Rough figures, taken from calculations and perturbed at random

compound; case; method; binding energy (positive if they attract) (Fermi level at the conduction band's bottom) [eV]
Ge-I; substitutional Si on the Ge site with H at an interstitial site as its nearest neighbour; approximate HSE06; 0.67